None of the values below was calculated or measured; each is a machine-learned estimate of what the named method would yield. Some random noise has been added.

ML-estimated r2SCAN | an interface between Al and Si(111) containing Ru at an interstitial site (remark: an idealized interface) | best-site segregation energy (interface minus semiconductor interior) | -2.86 eV
Modelling one B atom in an interstitial position at the boundary between Ge(001) and a film of amorphous Ho0.7Si0.3O1.41N0.16 (remark: an idealized interface; a learned potential made the glass) with ML-estimated r2SCAN, one finds that the segregation energy (minimum dopant energy over interface sites minus its energy within the semiconductor) is about -3.5 eV.
Result for an interstitial S atom at the interface of SiGe(001) with an overlayer of NiSi (remark: an idealized interface), ML-estimated r2SCAN level, dopant segregation energy (positive if the dopant prefers the semiconductor interior to every interface site): -3.39 eV.
The ML-estimated r2SCAN functional places the interfacial dopant segregation energy for a substitutional Sn atom in the interfacial region of Be/Si(110) (remark: an idealized interface) at about -0.32 eV.
For Ge substituting for Si at the plane of contact between CuS2 and Si(001) (remark: an idealized interface), we find the ML-estimated r2SCAN energy of segregation (dopant at the optimal interface site minus dopant in the semiconductor) to be 0.2 eV.
For the W interstitial at the interface of MgGa2 (relaxed from COD 1523559) on Ge(001) (remark: an idealized interface), the ML-estimated r2SCAN segregation energy per dopant atom is -2.90 eV.
ML-estimated r2SCAN puts the interfacial dopant segregation energy for an extra B atom between lattice sites where Ni2B meets Si(001) (remark: an idealized interface) at about -2.99 eV.
Result for an interstitial S atom located at the SiGe(110)/Mo3Ge boundary (remark: an idealized interface), ML-estimated r2SCAN level, best-site segregation energy: -2.0 eV.
Note that the ML-estimated r2SCAN bulk-to-interface segregation energy for As on the Si sublattice located at the Si(110)/GdSi2 boundary (remark: an idealized interface) is -1.55 eV.
If ML-estimated r2SCAN is used for Ni at an interstitial site sitting between the YGe (CrB type) film and the SiGe(001) surface (remark: an idealized interface), the resulting segregation energy (minimum dopant energy over interface sites minus its energy within the semiconductor) is -1.9 eV.
Based on ML-estimated r2SCAN, the dopant segregation energy (positive if the dopant prefers the semiconductor interior to every interface site) for Ta at an interstitial site at the Li/SiGe(001) interface (remark: an idealized interface) is estimated at about -1.7 eV.
With the ML-estimated r2SCAN functional, the interface segregation energy (lowest-energy interface site minus semiconductor bulk site) for a single As atom replacing Si where Mo (bcc) meets SiGe(001) (remark: an idealized interface) works out to -1.18 eV.
For an interface between YGa6 and Ge(001) containing the Pd_i defect (remark: an idealized interface), ML-estimated r2SCAN gives the segregation energy (minimum dopant energy over interface sites minus its energy within the semiconductor) as -1.57 eV.
The ML-estimated r2SCAN dopant segregation energy for an extra Ni atom between lattice sites where CoSi2 meets Ge(111) (remark: an idealized interface) is about -1.37 eV.
If ML-estimated r2SCAN is used for Ni3Ge on Si(111) with Al occupying one Si site at the interface (remark: an idealized interface), the resulting segregation energy per atom (most stable interface position minus a position inside the semiconductor) is -1.7 eV.
With the ML-estimated r2SCAN functional, the best-site segregation energy (interface minus semiconductor interior) for an interstitial Ni atom at the interface of Si(001) with an overlayer of Mo3Ga (relaxed from COD 4003990) (remark: an idealized interface) works out to about -1.7 eV.
